Rough figures, taken from calculations and perturbed at random

approximate HSE06 run on m-HfO2, S_{O}–W_{Hf} pair (remark: some electrons of S_O–W_Hf(-3) may be the host's own; some electrons of W_Hf(-3) may be the host's own; a level of S_O–W_Hf may be missing) finished: Eb (energy released on pairing) for S_{O} (q = 0) + W_{Hf} (q = -3) → (S_{O}–W_{Hf}) (q = -3) = 1.35 eV
approximate HSE06 run on h-BN (P63/mmc), Al on B's site next to Mg on B's site (remark: Al_B–Mg_B(-1) is lower with its parts further apart) finished: Eb (energy released on pairing) for Al_{B} (q = 0) + Mg_{B} (q = -1) → (Al_{B}–Mg_{B}) (q = -1) = 0.66 eV